orthorhombic WRe3N (Pmm2) by ML-r²SCAN -> estimated bandgap energy 0.00 eV
amorphous Ta10Ge11Se79 by ML-r²SCAN (remark: a learned potential made the glass) -> εs 9.9
orthorhombic Li2ScCu3O4 (I212121) by ML-r²SCAN, quasi-harmonic to first order -> average linear CTE at 300 K (r2SCAN) 9.4 10⁻⁶/K
CaYNaTe3 (P21/m) by ML-r²SCAN+rVV10 -> electron band mass 0.45 m₀
orthorhombic Cr8Sn8I5F35 (Pmmm) by ML-r²SCAN -> hole effective mass mh* 5.3 m₀
orthorhombic Ca2Ir2Pd (Immm) by ML-PBEsol+SOC -> bulk resistivity at room temperature 12.2 μΩ·cm
orthorhombic Y18MgMo5O36 (Pccm) by ML-r²SCAN+U -> electron band mass 2.8 m₀
tetragonal Mg3MoPt4 (P4/mmm) by ML-r²SCAN -> ΔEf -0.72 eV per atom
cubic BaLaMoGeO6 (F-43m) by ML-HSE -> ΔEf -2.48 eV per atom
monoclinic YAg3Al (P21/m) by ML-r²SCAN -> Drude plasma energy ħΩ_p 3.99 eV
amorphous W34Ge30Zn25In11 oxide by ML-r²SCAN with HSE06's shift (remark: a learned potential made the glass; this method failed a lab check) -> estimated Tauc band gap 4.23 eV
amorphous Zn34Te33Ti17Al16 oxide by ML-r²SCAN+rVV10 (remark: a learned potential made the glass) -> formation energy per atom (E_form) -2.02 eV per atom
rhombohedral Ir2O3 (R-3), (12-32) surface, from the bulk band edges by ML-r²SCAN -> VBM depth below vacuum 5.43 eV
monoclinic Sc3TiSi2 (Cm) by ML-r²SCAN -> bulk modulus B0 92 GPa
monoclinic CaTbP2ClO7 (P21/c) by ML-r²SCAN (remark: without LO-TO splitting) -> ω_max(Γ) 1202 cm⁻¹
C5H9CuO2 (P21/c) by ML-r²SCAN+rVV10 -> bulk modulus B0 13.6 GPa